Machine-learning estimates, not calculations

crystal & theory & remark & work of separation [J/m²] \\
\hline
film of PaN(111) on K3Sb(0001) & estimated r2SCAN+rVV10 & this method failed a lab check: work of separation & 0.58 \\
film of V3Sb(110) on LaCuOSe(102) & estimated r2SCAN+rVV10 & this method failed a lab check: work of separation & 2.71 \\
film of YB2(10-10) on MgSiAs2(110) & estimated r2SCAN+rVV10 & this method failed a lab check: work of separation & 2.68 \\
film of Nb5Te4(110) on NbAs(001) & estimated r2SCAN+rVV10 & - & 2.46 \\
K(110) on N-ended Ti3AlN(111) (antiperovskite structure) & estimated r2SCAN+rVV10 & this method has passed no lab check, and failed one on pairs that react & 1.08 \\
film of NdCd(100) on MgS(100) & estimated r2SCAN+rVV10 & this method failed a lab check: work of separation & 1.66 \\
film of Fe(110) on Ni3Ge(111) & estimated r2SCAN+rVV10 & - & 4.15 \\
film of Au(110) on LaYO3(100) & estimated r2SCAN+rVV10 & this method failed a lab check: work of separation & 1.13 \\
film of RuAs2(001) on BaMg2Sb2(0001) & estimated r2SCAN+rVV10 & - & 1.37 \\
F-43m AlAs(110) on P-4m2 HgCdTe2(100) [zincblende (110)] & estimated r2SCAN+rVV10 & - & 0.58 \\
film of BaO(100) on cubic ZrO2(110) & estimated r2SCAN+rVV10 & - & 1.44 \\
TiAl(101) on top of Al-ended Ti2AlC(0001) (211 MAX type) & estimated r2SCAN+rVV10 & this method has passed no lab check, and failed one on pairs that react & 3.08 \\